Surrogate-model predictions

At the ML-predicted HSE06 level, the Cd_Ga-N_i pair in wurtzite GaN (remark: shallow levels aren't counted) shows an energy of the +1/0 transition above the valence band top of 0.96 eV.
At the ML-estimated HSE06 level, a single B atom replacing C in the first coordination shell of interstitial Cr in 3C-SiC shows a pair binding energy (B_C(0) + Cr_i(+3) → B_C–Cr_i(+3)) of 2.07 eV.